Task: estimate the ML-DFT (r2SCAN) result for rhombohedral Ag$_{3}$ScO$_{3}$ in R$\bar{3}$c.
Answer: vibrational free energy (50 K) 44.0 meV/atom